Estimated by a model fitted to DFT

formula	space group	system	method	remark	ε(+3/+2) − E_V [eV]
wurtzite ZnO	P63mc	one I atom in place of a host O atom immediately neighbouring the Ni_i defect	ML-estimated HSE06	shallow levels aren't counted	0.43